| Formula | Space group | System | Method | Remark | Result |
|---|---|---|---|---|---|
| B4 Ca3 O9 | R3, rhombohedral | - | ML-DFT-r2SCAN | - | mean linear thermal expansion at 300 K 7.8 ppm/K |
| SrTiO3/SrSnO3 heterostructure, pseudomorphic on PbHfO3(001) | - | - | an ML model of a dielectric-dependent hybrid+SOC | this method failed a lab check | hole barrier from the first layer into the second 1.06 eV |
| Pnma SrCO3(001) on Pnma GeS(100) | - | - | ML-r²SCAN+rVV10 with HSE06 band edges | - | valence offset (film less substrate) -1.65 eV |
| In0.5Ga0.5As0.75Sb0.25/InxAl1−xAs (x = 0.875) heterostructure, pseudomorphic on InP(110) | - | - | ML-HSE06+SOC | this method failed a lab check | hole barrier from the first layer into the second 0.26 eV |
| KCr(C2O4)2·2H2O | C2/m, monoclinic | - | ML-r²SCAN+U | - | shear modulus 11.7 GPa |
| Al1 P3 Si1 | Pnma, orthorhombic | Ge_{P}, in the growth environment that most promotes this defect | ML-r²SCAN with HSE06 band edges | further charges may be stable | formation energy with Fermi level in mid gap 1.00 eV |
| ZrCu5 on AlGaN2(0001) | - | - | ML-DFT-r2SCAN | - | interface energy 0.65 J/m² |
| S1 Sr1 | Fm-3m, cubic | P_{S}, in the growth environment that most promotes this defect | ML-r²SCAN+rVV10 with HSE06 band edges | further charges may be stable | formation energy with Fermi level in mid gap 0.97 eV |